Estimated by a model fitted to DFT

monoclinic HfO2, substitutional Ag impurity at the Hf site adjacent to a substitutional N impurity at the O site; ML-predicted DFT-HSE06; binding energy (positive means attraction) for Ag_Hf′ + N_O′ -> (Ag_Hf-N_O)′′: 1.32 eV
beta-Si3N4 (P63/m), substitutional Hf impurity at the Si site adjacent to a N vacancy; ML-estimated DFT-HSE06; binding energy (positive means attraction) for Hf_Si′ + V_N′ -> (Hf_Si-V_N)′′: 2.43 eV